Machine-learning estimates, not calculations

[estimated r2SCAN] SiC, Na(Si) diffusing via V(Si) with charge +1, 4H: activation energy for migration = 4.44 eV
[ML-predicted HSE06] zircon-type HfSiO4, In on Si's site next to Se on O's site: stabilization energy of the pair in In_Si(-1) + Se_O(+2) → In_Si–Se_O(+1) = 1.94 eV
[surrogate HSE06] polar orthorhombic HfO2 (space group Pca21), carbon replacing a hafnium atom paired with a Lu_Hf substitution (remark: shallow levels aren't counted): transition level for -3/-5 relative to the VBM = 5.2 eV
[ML-estimated r2SCAN] Si, -1 state of I on the Si site paired with a Si vacancy, diamond-cubic: kinetic barrier to long-range diffusion = 1.89 eV
[surrogate HSE06] β-Si3N4, Lu_Si substitutional defect in the first coordination shell of an extra O atom between lattice sites (remark: shallow levels aren't counted): location of ε(+1/0) above the valence band edge = 0.29 eV
[estimated HSE06] rutile TiO2, Sr substituting for Ti paired with an O vacancy (remark: shallow levels aren't counted): ε(0/-1) above the valence band maximum = 3.21 eV
[ML-estimated HSE06] corundum (Al2O3), Ge_Al-Na_i complex: binding energy of the complex formed via Ge_Al(-1) + Na_i(-1) → Ge_Al–Na_i(-2) = 1.99 eV
[ML-predicted HSE06] wurtzite GaN (space group P63mc), Fe_Ga-Ni_Ga complex (remark: shallow levels aren't counted): (-1/-2) level measured from the valence band maximum = 3.14 eV
[ML-predicted HSE06] monoclinic ZrO2, Cu at an interstitial site next to Ag substituting for Zr: binding energy (positive if they attract) (between neutral defects) = 6.21 eV
[estimated r2SCAN] wurtzite AlN, Hf_i(0): activation energy for migration = 1.71 eV
[ML-estimated HSE06] β-Ga2O3, fluorine at an oxygen site paired with a nitrogen atom at an interstitial site (remark: shallow levels aren't counted): CBM-referenced depth of ε(+1/0) = 2.27 eV
[ML-predicted HSE06] wurtzite BeO (space group P63mc), interstitial H with substitutional P on the O site as its nearest neighbour (remark: shallow levels aren't counted): ε(+4/+2) − E_V = 0.81 eV
[estimated HSE06] diamond, 1NN complex of one Ni atom in an interstitial position with Mg at a site normally held by C (remark: shallow levels aren't counted): 0/-1 ionization level above the VBM = 2.91 eV
[surrogate HSE06] quartz-type GeO2, Cu_i defect in the first coordination shell of C at an interstitial site: charge-neutral pair binding energy = 2.25 eV
[ML-predicted HSE06] HfZrO4 (space group Pc), Cu interstitial paired with substitutional Ca on the Zr site at nearest-neighbour distance, an ordered alloy: charge-conserving binding energy for Ca_Zr(-2) + Cu_i(-1) → Ca_Zr–Cu_i(-3) = 0.17 eV